Machine-learning estimates, not calculations

With surrogate r2SCAN+rVV10, we obtain for the YGa$_2$(10$\bar{1}$1) (P6/mmm)/Nb$_3$Au(100) (Pm$\bar{3}$n) interface a work of interfacial separation of 3.1 J m-2.
With surrogate r2SCAN+rVV10, we obtain for the iron(111) (Im$\bar{3}$m)/potassium aurate (001) (Pmmm) interface (remark: this method failed a lab check: work of separation) a work of interfacial separation of 0.12 J m-2.
With surrogate r2SCAN+rVV10, we obtain for F-43m InAs(100) on I-43m Ca4Al6O13(100) a work of interfacial separation of 0.84 J m-2.
Calculations on the platinum silicide (101) (Pnma)/aluminum(111) (Fm$\bar{3}$m) interface with surrogate r2SCAN+rVV10 yield a work of interfacial separation of 2.57 J m-2.
With surrogate r2SCAN+rVV10, we obtain for C2/m Hf2Te(001) on Fm-3m Pt(110) a work of interfacial separation of 3.31 J m-2.
With surrogate r2SCAN+rVV10, we obtain for the PdHg(110) (P4/mmm)/Y$_3$Ge$_5$(001) (Fdd2) interface a work of interfacial separation of 1.94 J m-2.
With surrogate r2SCAN+rVV10, we obtain for the Mo$_3$Al$_2$C(100) (P4$_1$32)/trivanadium silicide (100) (Pm$\bar{3}$n) interface a work of interfacial separation of 5.36 J m-2.
With surrogate r2SCAN+rVV10, we obtain for Pm-3m Ni3Si(111) on I-4 Ni3P(101) a work of interfacial separation of 3.83 J m-2.